| crystal | space group | case | functional | remark | result |
|---|---|---|---|---|---|
| LiBi2In | Fm-3m | (110) surface | ML-r2SCAN meta-GGA | - | r²SCAN adsorption energy of H 0.24 eV |
| Ge3Li2Mo2O13 | P1 | - | ML-r2SCAN meta-GGA | - | formation enthalpy -2.00 eV/atom |
| monolayer ZrS2 on Ti3C2Cl2 | - | - | ML-r2SCAN+rVV10 | - | unrelaxed work of adhesion 0.25 J/m2 |
| H4K2NaO4Rb | Pm | migration of the O vacancy, ion charge: -2, path: the easiest | ML-r2SCAN on a learned potential's paths | - | activation energy for migration 0.54 eV |
| amorphous Te0.64Ge0.23Si0.13 | - | - | ML-r2SCAN+D3 | a learned potential made the glass | ΔE_form 0.05 eV/atom |
| TiV3Hf8 | P63mc | - | ML-r2SCAN, quasi-harmonic to first order | - | direction-averaged linear expansion coefficient α_L(300 K) computed with the r2SCAN functional 7.4 ppm/K |
| AlBiGe2 | Cc | - | ML-r2SCAN+rVV10 | - | formation enthalpy 0.06 eV/atom |
| AlBeLa3S7 | P6_3 | N at the S position, at the defect's most favorable μ limit | ML-r2SCAN with HSE06 band edges | further charges may be stable | defect formation energy at mid-gap 2.09 eV |
| Al3Bi2O6ScTe3 | P2/c | - | ML-r2SCAN+rVV10 | - | CBM effective mass 0.37 m0 |
| AlSbSeZn | R3m | - | ML-TASK | - | predicted bandgap 1.51 eV |
| As2GeZn | I-42d | As on the Ge site | ML-HSE06 hybrid DFT | further charges may be stable | (0/1-) level relative to the valence band maximum 1.15 eV |
| AuBaFS | Cmme | interstitial H atom | ML-r2SCAN with HSE06 band edges | further charges may be stable | (0/1-) level relative to the valence band maximum 1.40 eV |